Estimated by a model fitted to DFT

We ran ML-estimated r²SCAN+rVV10 on a film of cubic LaPt₂(100) on hexagonal Zr₅Ge₃(10-10) and found that its work of separation is 3.2 J/m².